Neural-network predictions for known or invented materials (not first-principles results):

We ran ML-r²SCAN+rVV10 with HSE06 band edges on the Ba2ZnSb2 (110)/ZnH2 (111) (Fm-3m) interface and found that its band offset CBM(Ba2ZnSb2) − CBM(ZnH2) is -0.22 eV. We ran ML-r²SCAN+rVV10 with HSE06 band edges on the Ag2SeO4 (011)/WSe2 (0001) interface and found that its band offset CBM(Ag2SeO4) − CBM(WSe2) is -0.39 eV. When the RbErS2 (0001)/AlInP2 (001) [zincblende (100)] interface is calculated with ML-r²SCAN+rVV10 with HSE06 band edges (remark: 4f levels left out), the band offset CBM(RbErS2) − CBM(AlInP2) is 1.73 eV. We ran ML-r²SCAN+rVV10 with HSE06 band edges on the trigonal La2O3 (01-11)/Te (10-10) interface and found that its band offset CBM(La2O3) − CBM(Te) is 2.90 eV.